{"formula": "MnS2O5", "sg": "#42", "case": "at 300 K", "xc": "ML-r²SCAN+U", "lattice thermal diffusivity [mm²/s]": 0.7}
{"formula": "TaOF3", "sg": "#39", "case": "at 300 K", "xc": "ML-r²SCAN+rVV10", "median mean free path Λ of thermal energy carriers [nm]": 9}
{"formula": "Ge0.90625Sn0.09375/Si0.65625Ge0.34375 on ZnS0.4Te0.6(110)", "xc": "ML-HSE06 with spin–orbit coupling", "estimated bandgap of Si0.65625Ge0.34375 [eV]": 0.55}
{"formula": "Ga3Cu10BMo2", "sg": "C2", "xc": "ML-r²SCAN", "remark": "probably metallic, and in good metals electrons carry most of the heat", "lower limit of lattice thermal conductivity [W/(m K)]": 1.1}
{"formula": "K2GeO2S", "sg": "#2", "xc": "ML-r²SCAN", "D_calc [g/cm3]": 2.7}
{"formula": "Sc3Si7Ni7O15", "sg": "#6", "xc": "ML-r²SCAN", "total magnetic moment per atom [μB per atom]": 0.00}
{"formula": "SrSm2O4", "sg": "Pnma", "xc": "ML-r²SCAN", "zero-point vibrational energy (ZPVE) [meV per atom]": 49}
{"formula": "CdZn2(CN2)3", "sg": "#22", "xc": "ML-r²SCAN", "average volume per atom [Å³ per atom]": 13}
{"formula": "Fe4CoCu4NiGe2", "sg": "#129", "xc": "ML-r²SCAN", "D_calc [g/cm3]": 8.7}
{"formula": "Ta2Sn14Au7S10", "sg": "C2/m", "xc": "ML-r²SCAN", "reflectivity at 450 nm [%]": 51}
{"formula": "intermetallic CrPdGa2", "sg": "#123", "xc": "ML-r²SCAN", "maximum spin moment within an atomic sphere [Bohr magnetons]": 3.2}
{"formula": "BiTe2PO", "sg": "C2/c", "case": "O on Bi's site", "xc": "ML-HSE", "remark": "further charges may be stable", "(-/0) acceptor level below the conduction band [eV]": 0.6}